Surrogate-model predictions

estimated HSE predicts that a nearest-neighbor Al(Hf)–As(Hf) pair in baddeleyite-type hafnium oxide has a complex binding energy for (Al(Hf)-As(Hf))^{4-} formed from Al(Hf)^{1-} + As(Hf)^{3-} (energy cost of separating the pair) of -0.13 eV. ML-estimated HSE gives a nearest-neighbor Bi(Ge)–Ti(Ge) pair in Ge (germanium) a complex binding energy for (Bi(Ge)-Ti(Ge))^{1+} formed from Bi(Ge)^{1+} + Ti(Ge)^{0} (energy cost of separating the pair) of 0.14 eV. ML-predicted HSE predicts that a nearest-neighbor Ba(Zr)–Ga(Zr) pair in monoclinic zirconia [P21/c] has a complex binding energy for neutral defects (energy cost of separating the pair) of 1.72 eV. ML-estimated HSE gives Ag on Al's site next to Ca on Al's site in α-Al2O3 [R-3c] a complex binding energy for (Ag(Al)-Ca(Al))^{3-} formed from Ag(Al)^{2-} + Ca(Al)^{1-} (energy cost of separating the pair) of -0.68 eV. estimated HSE predicts that Ga on Si's site next to interstitial Cl in diamond cubic Si [Fd-3m] has a complex binding energy for neutral defects (energy cost of separating the pair) of 1.84 eV. estimated HSE predicts that a nearest-neighbor As(N)–Sc(Al) pair in AlN (aluminum nitride) has a complex binding energy for (As(N)-Sc(Al))^{2+} formed from As(N)^{2+} + Sc(Al)^{0} (energy cost of separating the pair) of 0.4 eV. ML-estimated HSE predicts that Br on Si's site next to vanadium (V, which isn't a vacancy) on Si's site in 4H-SiC [P63mc] has a complex binding energy for (Br(Si)-vanadium(Si))^{2+} formed from Br(Si)^{2+} + vanadium(Si)^{0} (energy cost of separating the pair) of 0.59 eV. estimated HSE gives As on O's site next to interstitial Cu in rutile SnO2 [P42/mnm] a complex binding energy for (As(O)-Cu(i))^{1+} formed from As(O)^{0} + Cu(i)^{1+} (energy cost of separating the pair) of 0.85 eV. ML-predicted HSE predicts that a nearest-neighbor Si(Ga)–Si(Ga) pair in beta-gallium oxide has a complex binding energy for neutral defects (energy cost of separating the pair) of -0.3 eV. ML-HSE gives a nearest-neighbor Cd(W)–Re(W) pair in 2H-tungsten disulfide a complex binding energy for neutral defects (energy cost of separating the pair) of 1.52 eV. ML-estimated HSE gives a nearest-neighbor F(N)–v(N) pair in cubic boron nitride a complex binding energy for neutral defects (energy cost of separating the pair) of 1.82 eV. ML-estimated HSE predicts that Sn on Ga's site next to interstitial Na in zinc-blende GaAs [F-43m] has a complex binding energy for (Sn(Ga)-Na(i))^{2+} formed from Sn(Ga)^{1+} + Na(i)^{1+} (energy cost of separating the pair) of -0.31 eV.